Estimates, from a fitted model

# ML-estimated band gap E_g [electron-volts]; ML-estimated bulk modulus [GPa]; ML-estimated melting point [kelvin]; ML-estimated volume per atom [Å³ per atom]
K2Hg3Se4 [P2/c] | 1.87 24.0 933 28.9
Fe$_4$O$_{15}$RbSe$_2$Tb$_3$ | 2.18 96 1447 13.89
Ba$_{0.97}$Ca$_{0.03}$CsF$_3$ | 9.72 36.2 1265 23.3
AgCrTe$_2$ | 0.04 45.6 1119 25.0
Cs$_{0.85}$Rb$_{0.15}$Cl | 7.93 17.9 880 36.0
As$_2$S$_{0.17}$Se$_{2.83}$ | 1.86 18.1 618 25.8
Y2O2(CN2) | 4.76 124 2065 14.00
Cs2Zn0.6Hg0.4Ge3Se8 | 2.22 18.9 906 30.9